ML-r²SCAN+rVV10 gives a neutral vacancy on the ruthenium sublattice (V<sub>Ru</sub>) in Ru<sub>2</sub>Se<sub>3</sub>S (P3m1) (in the ruthenium-rich limit) a formation energy of 2.75 eV.

ML-r2SCAN predicts that diplatinum silicide on top of aluminum nitride (10-10) has an interface energy of 1.90 J/m².

ML-r2SCAN predicts that AgLuSnS<sub>3</sub> (Cmcm) has an electron effective mass of 0.56 m_e.

ML-r2SCAN gives Sn<sub>2</sub>Ni<sub>3</sub>Si (P-62m) a shear modulus of 63 GPa.

ML-r2SCAN predicts that La<sub>3</sub>InGe<sub>2</sub>Pd<sub>3</sub> (P-62m) has a formation energy of -0.94 eV/atom.

ML-HSE06 + SOC predicts that a CdSTe (Te content 75%)/CdS<sub>0.1875</sub>Se<sub>0.0625</sub>Te<sub>0.75</sub> heterostructure, strained to MgTe (001) (remark: this method failed a lab check) has a hole barrier from the first layer into the second of 0.00 eV.

ML-r2SCAN gives La4Ni3Si (Pmm2) a predicted band gap of 0.00 eV.

ML-r2SCAN predicts that NbCoF<sub>6</sub> (P-31c) has a predicted band gap of 0.56 eV.

ML-r2SCAN predicts that a-SiO<sub>2</sub>/a-HfO<sub>2</sub> (oxide layer: 75% Be + 25% Sr) (remark: a learned potential made the glass; this method failed a lab check; the HfO2 is largely crystalline) has a threshold shift of -0.315 V.

ML-r2SCAN predicts that LiMgPdSn-type GaMnNiCo has a plasma frequency of 5.77 eV.

ML-r²SCANh gives AlCo<sub>15</sub>Sc<sub>16</sub>O<sub>48</sub> (R3) a predicted band gap of 3.26 eV.

ML-r2SCAN predicts that Al<sub>2</sub>MgY<sub>3</sub> (C2/c) has a bulk modulus of 57 GPa.

ML-r²SCAN+rVV10 gives C12H8BrF3N2O3 (P-1) a shear modulus of 5.8 GPa.

ML-BEEF-vdW, on RPBE's structures gives the Y<sub>2</sub>AsSe (11-23) surface (R-3m) an adsorption energy of O by BEEF-vdW of -1.09 eV.

ML-r2SCAN predicts that thallium in nickel at 650 K has a free energy of segregation to grain boundaries of -0.97 eV.

ML-r2SCAN gives Sc<sub>2</sub>OS (R3m) a formation energy of -2.58 eV/atom.